Task: estimate the ML-HSE06 result for magnesium metastannate (I4/mcm, No. 140).
Answer: high-frequency dielectric constant ε$_{∞}$ 3.7

Q: What does ML-r²SCAN+U and HSE06 give for CaMnO$_{6}$Te (P$\bar{3}$1c, No. 163)?
A: The high-frequency dielectric constant ε$_{∞}$ is 4.0.

Q: What does ML-r²SCAN+U and HSE06 give for NbO$_{6}$PSr$_{2}$ (I4/m, No. 87)?
A: The high-frequency dielectric constant ε$_{∞}$ is 4.5.

Task: estimate the ML-HSE06 result for Lu2ZrO5 (Cmcm).
Answer: high-frequency dielectric constant ε$_{∞}$ 3.5